Properties predicted by machine learning for materials that may not exist (not simulated directly)

crystal; symmetry; system; functional; surface energy σ [J m-2]
Ag2AlGaCl2Se2; P1; (10-1) surface; ML-r²SCAN; 0.14
Y₆BiSb₂; P2/m, no. 10; (101) slab; ML-r²SCAN; 0.96